Calculated results with some random noise added

Al2O3 in R-3c, S migration by the interstitial mechanism, corundum, charge -2 / approximate r2SCAN / migration barrier (in all three dimensions) 2.63 eV